Every entry in this file is a machine-learned estimate of what the listed functional would return, not a calculated or measured result. Some random noise has been added.

The work of separation after relaxation for Ni(111) on rutile-type SnO2(100) with C impurities at 9.1e14 cm⁻² where the two meet (remark: this method failed a lab check: a work of adhesion's change between two substrates), according to estimated r2SCAN+rVV10, is 1.28 J/m2.
Checked the estimated r2SCAN+rVV10 impurity-modified work of separation for Ta2C(01-12) (anti-CdI2 structure) coated with NiAl(110), with 0.58 ML of N at the boundary (remark: this method has passed no lab check, and failed one on pairs that react) and got 3.12 J/m2.
Entry for an interface holding 2.9 C atoms per square nanometre between In(101) and ZrO2(001) (tetragonal zirconia structure) (remark: this method failed a lab check: a work of adhesion's change between two substrates): estimated r2SCAN+rVV10 relaxed work of adhesion = 0.55 J/m2.
Evaluating the interfacial work of separation for a film of Ir(111) on HfO2(111) (baddeleyite structure) with a sheet density of 8.2e14 Ti atoms per cm² at the interface (remark: this method failed a lab check: a work of adhesion's change between two substrates) with estimated r2SCAN+rVV10 gives 2.67 J/m².
